Properties predicted by machine learning for real and hypothetical materials.

According to ML-DD-RSH-CAM, the point defect Nb(Mo) in monoclinic zinc molybdate (remark: further charges may be stable) has a transition level ε(0/−1) measured from the VBM of 1.7 eV.
According to ML-r2SCAN+rVV10, monoclinic InCoS3 in Cc (300 K) has an isotopically pure lattice thermal conductivity of 5 W/(m·K).
According to ML-DFT (r2SCAN), Pb2SiO6 in C2/c has an electron effective mass of 0.3 mₑ.
At the ML-r2SCAN+rVV10 level, the cubic LaAlO3(100)/cubic CdO(100) interface (remark: this method failed a lab check) shows a work of separation W_sep of 1.9 J/m2.